Estimates, from a fitted model

# ML-estimated band-gap energy [eV]; ML-estimated static dielectric constant ε_s
Nb6VTa3O24.3Se0.7 = 2.83 38
GeS1.9Te0.1 = 2.91 8
Cu0.9Ag0.1Cl5S8 = 1.94 5.6
NiO6RuZn = 0.51 22
Al3P3Sn2 = 1.60 13
NaLa0.45Nd2.55GeS7 = 2.63 16
MgNiS2 = 0.94 16
MgMnNd2O6 = 2.39 20